# ML estimates for materials that may not exist (not first-principles results)

Compound & Symmetry & Case & Method & Remark & Result \\
\hline
ordered Ca₀.₅Sr₀.₅O & #62 & - & ML-HSE06 & - & real part of the refractive index 1.83 \\
Ca₂Hg₂As₂O & #12 & - & ML-r2SCAN & - & predicted volume deformation potential of the band gap aV -1.13 eV \\
Sr₅Ga₂In & #140 & - & ML-r2SCAN & - & Fermi-level density of states 0.568 per eV per atom \\
LuP₃O₉ & #9 & - & ML-r2SCAN & - & single-crystal elastic constant C12 18 GPa \\
Cs₂ZrO₃ & #63 & C_O, in the growth that favours it most & ML-r2SCAN with HSE06 band edges & further charges may be stable & defect formation energy at the valence band maximum (q = +1) 1.09 eV \\
MgPtGa & Pnma & neutral Ga vacancy, Ga-rich & ML-r2SCAN & - & defect formation energy without geometry optimisation 2.03 eV \\
Pb₃Bi₂Po₂S₄ & #166 & - & ML-r2SCAN+rVV10 and r2SCAN & - & sum of infrared (IR) band intensities 9578 km/mol \\
PbSeO4 & P1 & - & ML-r2SCANh & - & volumetric mass density 6.47 g cm⁻³ \\
La₃Mg₄Ni₄ & #71 & - & ML-r2SCAN & - & C_abs/V of a small sphere in water (700–1350 nm) 4.69 μm²/μm³ \\
N10H8O2 & P21 & - & ML-r2SCAN+rVV10 shifted to the HSE06 gap & - & n(589 nm) 1.71 \\
RbH3 & R32 & - & ML-r2SCAN shifted to the HSE06 gap & - & refractive index at 589 nm for light polarized along c 1.59 \\
Ca₄Y₃ScIn₄Ru₄ & #187 & - & ML-r2SCAN & - & imaginary part of the interband dielectric function at 3 eV 10.7 \\